Machine-learning estimates, not calculations

Within surrogate HSE06, a single Li interstitial with the S-on-C substitution as its nearest neighbour in 4H-SiC (space group P63mc) is found to have a stabilization energy of the pair in S_C(0) + Li_i(+1) → S_C–Li_i(+1) of 1.13 eV.

Within ML-estimated HSE06, Y at a site normally held by Si and substitutional C on the Si site on neighbouring sites in β-Si3N4 is found to have a binding energy of the complex formed via C_Si(+1) + Y_Si(0) → C_Si–Y_Si(+1) of 1.6 eV.

The Sr_Sn substitutional defect directly beside Ga occupying one Sn site in tetragonal rutile SnO2 was studied in ML-estimated HSE06, where its complex binding energy, Ga_Sn(0) + Sr_Sn(0) → Ga_Sn–Sr_Sn(0) equals 1.24 eV.

Hf replacing a Ga atom next to Te replacing a N atom in hexagonal GaN was studied in ML-estimated HSE06, where its binding energy for all-neutral constituents equals -0.57 eV.

Within ML-HSE06, As on N's site next to interstitial H in wurtzite AlN is found to have a charge-conserving binding energy for As_N(+2) + H_i(+1) → As_N–H_i(+3) of -0.54 eV.

A complex of cadmium on the hafnium site and a tungsten atom occupying a hafnium site in monoclinic HfO2 was studied in ML-predicted HSE06, where its binding energy when E_F lies at mid-gap equals 1.16 eV.

Within ML-predicted HSE06, lithium replacing a calcium atom next to a cobalt atom at an interstitial site in alpha-CaF2 is found to have a binding energy of the pair in charge state -2 of 0 eV.

Within surrogate HSE06, a nearest-neighbor pair of a Ga_i interstitial and an Ag atom occupying a Ga site in β-Ga2O3 is found to have a neutral complex dissociation energy of 7.08 eV.

Interstitial Mn next to a single Te atom replacing C in C (space group Fd-3m) was studied in ML-predicted HSE06, where its association energy for Te_C(+1) + Mn_i(+1) → Te_C–Mn_i(+2) equals 0.33 eV.

Within ML-predicted HSE06, In substituting for Ti beside substitutional Hf on the Sr sublattice in tetragonal SrTiO3 is found to have a binding energy of the pair in charge state +1 of 0.09 eV.

Within surrogate HSE06, a nearest-neighbor pair of interstitial O and an extra, interstitial Cu atom in sapphire (Al2O3) is found to have a binding energy for Cu_i(+2) + O_i(0) → Cu_i–O_i(+2) of 0.39 eV.

A Li atom at an interstitial site beside C replacing an O atom in rutile GeO2 (space group P42/mnm) was studied in ML-estimated HSE06, where its binding energy with the Fermi level at the conduction band's bottom equals 1.51 eV.

A complex of a V_Si vacancy and an extra, interstitial Co atom in diamond cubic Si (space group Fd-3m) was studied in surrogate HSE06, where its binding energy of the complex formed via v_Si(-1) + Co_i(+1) → v_Si–Co_i(0) equals 1.73 eV.

The first-neighbour pair formed by B on the Ga sublattice and the N interstitial in zinc-blende GaAs (space group F-43m) was studied in ML-predicted HSE06, where its energy released by the reaction B_Ga(0) + N_i(+1) → B_Ga–N_i(+1) equals 0.62 eV.

Within ML-estimated HSE06, a S_O substitution beside Na substituting for Ga in crystalline InGaZnO4, with Ga and Zn ordered in rows is found to have a binding energy of the pair in charge state 0 of 2.17 eV.

A nearest-neighbor pair of Y substituting for Ga and a C_As substitution in In0.5Ga0.5As, with In and Ga in alternate (001) planes (the real alloy is mostly random) was studied in ML-predicted HSE06, where its binding energy with the Fermi level at the valence band's top equals 0.31 eV.